Estimated by a model fitted to DFT

surrogate HSE predicts that an interstitial Mn atom next to an interstitial Cu atom in HfO2 (hafnium dioxide) (Pca21, no. 29) (remark: shallow levels aren't counted) has a (5+/4+) transition level above the valence band of 1.59 eV.
ML-predicted HSE gives an interstitial Cr atom next to a N dopant on a P site in GaP (gallium(III) phosphide) (remark: shallow levels aren't counted) an acceptor ionization energy (0/-) of 2.16 eV.
ML-HSE gives an interstitial Li atom next to a Ca dopant on a B site in cubic boron arsenide (F-43m, no. 216) (remark: shallow levels aren't counted) a (+/0) donor level above the valence band of 0.12 eV.
estimated HSE predicts that an interstitial Li atom next to a Na dopant on an Al site in α-aluminium oxide (remark: shallow levels aren't counted) has a (2+/+) double donor level above the valence band of 0.32 eV.